Estimated by a model fitted to DFT

| formula | symmetry | system | method | result |
|---|---|---|---|---|
| ZnSe | F-43m | interstitial Pd in the 0 charge state, zinc-blende | ML-estimated r2SCAN | long-range migration barrier 0.43 eV |
| Ga2O3 | C2/m | Ta on Ga moving with a neighbouring V_Ga [-1], β-phase | estimated r2SCAN | long-range migration barrier 2.74 eV |
| orthorhombic Si2N2O | - | interstitial Ar atoms carrying total charge -2 | estimated r2SCAN | migration enthalpy 1.2 eV |
| germanium | - | Mo on the Ge site paired with a Ge vacancy in charge state +2 | surrogate HSE06 | migration energy 1.62 eV |